Surrogate-model predictions for known or invented materials (not first-principles results):

## amorphous W13In12Se51Te24
ML-r2SCAN+rVV10 results
remark: a learned potential made the glass
formation energy E_f: -0.30 eV per atom

## amorphous Hf22.9Si11.3O60.5N5.3
ML-r2SCAN+rVV10 results
remark: a learned potential made the glass
formation energy E_f: -3.27 eV per atom

## amorphous Ti14.4Hf9.3Nb8.3O68.1
ML-r2SCAN+rVV10 results
remark: a learned potential made the glass
formation energy E_f: -3.29 eV per atom

## amorphous silicon-antimony-tellurium (35 at.% Si, 28 at.% Sb and 37 at.% Te)
ML-r2SCAN+rVV10 results
remark: a learned potential made the glass
formation energy E_f: 0.09 eV per atom